Estimates from a network trained on simulations for real and hypothetical materials

Within ML-r2SCAN shifted to the HSE06 gap, Nd5Ta2O12 in C2/m is found to have an index of refraction at 589 nm of 2.10.

Ba3MgPtO6 in R-3c was studied in ML-r2SCAN+U shifted to the HSE06 gap, where its index of refraction at 589 nm equals 2.09.

Tl2NpH4Cl2 in C2/m was studied in ML-r2SCAN+rVV10 shifted to the HSE06 gap, where its index of refraction at 589 nm equals 2.23.

Within ML-r2SCAN+rVV10 shifted to the HSE06 gap, MgC2S2O6F6 in R-3 is found to have an index of refraction at 589 nm of 1.49.